# Estimates from a network trained on simulations (not simulated directly)

AcCl3(11-20)/GaAs(100) heterojunction, coincidence cell 2 by ML-r2SCAN+rVV10 with HSE06 band edges → valence band offset (AcCl3 relative to GaAs) -3.8 eV
cubic ZnS(110)/SrF2(111) heterojunction, coincidence cell 2 by ML-r2SCAN+rVV10 with HSE06 band edges → valence band offset (ZnS relative to SrF2) 4.0 eV
monoclinic Al2O3(100)/Bi12GeO20(110) heterojunction by ML-r2SCAN+rVV10 with HSE06 band edges → valence band offset (Al2O3 relative to Bi12GeO20) -0.9 eV
C2/m Y2Si2O7(110) on P-43m Cu3NbS4(110) by ML-r2SCAN+rVV10 with HSE06 band edges → valence band offset (Y2Si2O7 relative to Cu3NbS4) -2.4 eV
Si(100)/zinc-blende BN(100) heterojunction by ML-r2SCAN+rVV10 with HSE06 band edges → valence band offset (Si relative to BN) 2.5 eV
Amm2 BaTiO3(100) on Fm-3m Cs2TeBr6(100) by ML-r2SCAN+rVV10 with HSE06 band edges → valence band offset (BaTiO3 relative to Cs2TeBr6) -0.9 eV
P-3m1 Ba5Ta4O15(0001) on Fm-3m KBr(100) by ML-r2SCAN+rVV10 with HSE06 band edges → valence band offset (Ba5Ta4O15 relative to KBr) 0.0 eV
NaTmS2(0001)/La2GeI2(0001) heterojunction by ML-r2SCAN+rVV10 with HSE06 band edges (remark: 4f levels left out) → valence band offset (NaTmS2 relative to La2GeI2) 0.3 eV
SnO2(100)/K3AuO(110) heterojunction by ML-r2SCAN+rVV10 with HSE06 band edges → valence band offset (SnO2 relative to K3AuO) -3.0 eV
Pnma SrCaSi(100) on R-3m KErS2(0001) by ML-r2SCAN+rVV10 with HSE06 band edges (remark: 4f levels left out) → valence band offset (SrCaSi relative to KErS2) 2.8 eV
SnO(001)/Nb2O5(100) heterojunction by ML-r2SCAN+rVV10 with HSE06 band edges → valence band offset (SnO relative to Nb2O5) 3.6 eV
CrBr3(0001)/trigonal La2O3(0001) heterojunction by ML-r2SCAN+rVV10 with HSE06 band edges → valence band offset (CrBr3 relative to La2O3) -1.1 eV
SrMnO3(100)/K2O(111) heterojunction by ML-r2SCAN+rVV10 with HSE06 band edges → valence band offset (SrMnO3 relative to K2O) -0.7 eV
BiPO4(10-10)/Sr2In2O5(100) heterojunction by ML-r2SCAN+rVV10 with HSE06 band edges → valence band offset (BiPO4 relative to Sr2In2O5) -2.0 eV
P42/mnm MgSb2O6(100) on Fd-3m Ge(110) by ML-r2SCAN+rVV10 with HSE06 band edges → valence band offset (MgSb2O6 relative to Ge) -3.4 eV
Pb2O3(100)/orthorhombic CsPbBr3(010) heterojunction by ML-r2SCAN+rVV10 with HSE06 band edges → valence band offset (Pb2O3 relative to CsPbBr3) -1.3 eV
trigonal La2O3(0001)/RbSmS2(0001) heterojunction by ML-r2SCAN+rVV10 with HSE06 band edges (remark: 4f levels left out) → valence band offset (La2O3 relative to RbSmS2) -3.6 eV
LaOF(101)/HfSe2(0001) heterojunction by ML-r2SCAN+rVV10 with HSE06 band edges → valence band offset (LaOF relative to HfSe2) -0.8 eV
CuScO2(10-10)/rhombohedral Al2O3(0001) heterojunction by ML-r2SCAN+rVV10 with HSE06 band edges → valence band offset (CuScO2 relative to Al2O3) 1.8 eV
SrCN2(01-12)/t-ZrO2(100) heterojunction by ML-r2SCAN+rVV10 with HSE06 band edges → valence band offset (SrCN2 relative to ZrO2) 1.1 eV
AlSb(110)/cubic CdS(100) heterojunction by ML-r2SCAN+rVV10 with HSE06 band edges → valence band offset (AlSb relative to CdS) 1.5 eV
BaCu4S3(010)/Ge(100) heterojunction by ML-r2SCAN+rVV10 with HSE06 band edges → valence band offset (BaCu4S3 relative to Ge) -0.7 eV
AlTaO4(010)/RbErO2(10-11) heterojunction by ML-r2SCAN+rVV10 with HSE06 band edges (remark: 4f levels left out) → valence band offset (AlTaO4 relative to RbErO2) -0.2 eV
AgCuS(110)/orthorhombic perovskite BaTiO3(100) heterojunction by ML-r2SCAN+rVV10 with HSE06 band edges → valence band offset (AgCuS relative to BaTiO3) 2.8 eV
Fm-3m ScN(100) on P63mc CdSe(11-20) by ML-r2SCAN+rVV10 with HSE06 band edges → valence band offset (ScN relative to CdSe) 0.6 eV
I41/amd ScVO4(100) on Fm-3m CaF2(110), fit 4 by ML-r2SCAN+rVV10 with HSE06 band edges → valence band offset (ScVO4 relative to CaF2) 1.8 eV
CaZn2As2(0001)/Ca3WO6(10-1) heterojunction by ML-r2SCAN+rVV10 with HSE06 band edges → valence band offset (CaZn2As2 relative to Ca3WO6) 3.7 eV
Bi4O7(010)/CuGaSe2(101) heterojunction by ML-r2SCAN+rVV10 with HSE06 band edges → valence band offset (Bi4O7 relative to CuGaSe2) -0.9 eV
SrGd2O4(001)/Na3AgO2(011) heterojunction, coincidence cell 2 by ML-r2SCAN+rVV10 with HSE06 band edges (remark: 4f levels left out) → valence band offset (SrGd2O4 relative to Na3AgO2) -1.6 eV
Ca3BiN(100)/Ca2V2O7(100) heterojunction by ML-r2SCAN+rVV10 with HSE06 band edges → valence band offset (Ca3BiN relative to Ca2V2O7) 4.3 eV
I41/a SrWO4(101) on C2/c CaGa4O7(100) by ML-r2SCAN+rVV10 with HSE06 band edges → valence band offset (SrWO4 relative to CaGa4O7) -0.7 eV
YScO3(001)/BaO(100) heterojunction by ML-r2SCAN+rVV10 with HSE06 band edges → valence band offset (YScO3 relative to BaO) -0.7 eV